1. cubic YPt₃(100) deposited on orthorhombic YAlO₃(001): ML-r²SCAN+rVV10 with HSE06 band edges (remark: this method failed a lab check) φBp 3.42 eV
2. La₃CSb (P312, #149): ML-r2SCAN ε″ (interband, 1 eV) 18.3